Machine-learning estimates, not calculations

ML-estimated HSE06 gives the As_Zr-La_Zr pair in monoclinic ZrO2 [P21/c] a defect-pair binding energy for As_Zr(+1) + La_Zr(+1) → As_Zr–La_Zr(+2) of 0.68 eV.